We used a machine-learned model to estimate what the named method would give for every value below; these are not calculations or measurements. Some random noise has been added.

The table lists the estimated r2SCAN meta-GGA segregation energy (negative when the best interface site is more stable than a site inside the semiconductor) for one Ga atom in place of a host Si atom at the junction of Rh2Ge and SiGe(100) (remark: an idealized interface) as -0.31 eV.
Modelling Sb on the Si sublattice placed at the WP2-on-Si(111) interface (remark: an idealized interface) with estimated r2SCAN meta-GGA, one finds that the interfacial segregation energy is -0.5 eV.
We consider the Na interstitial at the Ti/Ge(110) interface (remark: an idealized interface), for which the estimated r2SCAN meta-GGA energy of segregation (dopant at the optimal interface site minus dopant in the semiconductor) is -0.68 eV.
The estimated r2SCAN meta-GGA value of the dopant segregation energy for an interstitial Ti atom at the plane of contact between Er (hcp) and Si(100) (remark: an idealized interface) is -1.23 eV.
Question: For a substitutional N atom at an interface site in the ZrGe/SiGe(110) stack (remark: an idealized interface), what is the minimum segregation energy (interface minus semiconductor interior, at the most favourable site) in estimated r2SCAN meta-GGA? Answer: -2.69 eV.
System: an extra Cl atom between lattice sites at the interface of amorphous Y0.6B0.4O1.5 on Si(100) (remark: an idealized interface; a learned potential made the glass); functional: estimated r2SCAN meta-GGA; segregation energy: -5.04 eV.
What does estimated r2SCAN meta-GGA give for the dopant segregation energy (positive if the dopant prefers the semiconductor interior to every interface site) of an interface between TaAl3 (relaxed from COD 4312726) and Si(100) containing the Fe_i defect (remark: an idealized interface)? -2.0 eV.
The estimated r2SCAN meta-GGA number for the bulk-to-interface transfer energy (dopant energy at the best interface site minus that in the semiconductor) of amorphous Hf0.5Zr0.5O1.45N0.36 on Si(100) with a single Al interstitial at the interface (remark: an idealized interface; a learned potential made the glass) is -3.90 eV.
Density functional theory with estimated r2SCAN meta-GGA puts the dopant segregation energy for a single Se atom replacing Si at the boundary between SiGe(110) and a film of Ni3B (remark: an idealized interface) at -2.2 eV.
In the estimated r2SCAN meta-GGA description of Zn at a site normally held by Si at the interface between Tl (hcp) and Si(100) (remark: an idealized interface), the dopant segregation energy is -1.38 eV.
Evaluating the segregation energy per dopant atom for the B interstitial sitting between the IrSi film and the SiGe(110) surface (remark: an idealized interface) with estimated r2SCAN meta-GGA gives -2.2 eV.
Estimated segregation energy (dopant energy at the best interface site minus that inside the semiconductor) for an interface between ScB2 and Si(100) containing a single S atom replacing Si (remark: an idealized interface) (estimated r2SCAN meta-GGA): -3.18 eV.
